Estimates, from a fitted model

Columns: ML-estimated forbidden gap [electronvolts]; ML-estimated formation enthalpy [eV/atom]; ML-estimated thermal conductivity k [W/(m K)]; ML-estimated volume per atom [Å³]; ML-estimated bulk modulus [GPa]
Rb0.1Cs1.9CoS2: 2.2 -1.1 0.9 32 21
Ba2Zn2B4O10 [P21/c, no. 14]: 4.4 -2.7 2.4 12.7 57
P0.97As0.03 [Cmce]: 0.32 -0.04 20 19.7 27
CuAl0.1Ga0.9Te2: 1.4 -0.37 4.6 27 52
GeNa2S4Zn: 3.2 -1.0 1.6 22 35
LaSbSe1.98S0.02O [P4/nmm, no. 129]: 1.0 -1.8 1.5 24 57
BiAs3(BaO4)3: 3.6 -2.2 1.3 16.2 64
Pr2Al6Sn4Ge3S23: 2.2 -1.0 0.72 24 33
K2NaCoO4: 1.5 -1.4 1.7 16.2 36
GdCuSeS: 1.9 -1.5 1.2 21 70
CsHg4Y0.5Sc4.5S12: 2.0 -1.4 0.9 23 54
Tl2Gd2Sb2Se9: 1.0 -0.9 0.56 27 34
Ag0.6Cu2.4PS4 [Pmn21, no. 31]: 2.4 -0.36 0.9 18.3 80
Mo3S7I4 [P21/c, no. 14]: 1.5 -0.47 1.8 28 16
La3Se5AsBr2 [Cc, no. 9]: 2.0 -1.7 0.66 28 40
Ge0.5Si0.5S2: 3.6 -0.65 3.6 23 26
Ca2P2S3Se2 [P21/c]: 2.4 -1.2 1.4 23 37
InHg7Se6Br5: 2.0 -0.47 0.40 29 24
Ba2HgS3: 2.4 -1.7 0.71 29 44
C2H3NS3: 2.9 0.00 2.4 14.0 11
TiRhSb: 1.4 -0.9 14 18.6 140
Al0.24Dy3.76Si3S12: 2.9 -1.6 1.4 22 58
K3In3Sn6Se20S2: 1.8 -0.60 0.59 29 21
Zn0.9S0.7Ga0.3P0.1: 2.3 -0.79 2.3 19.4 68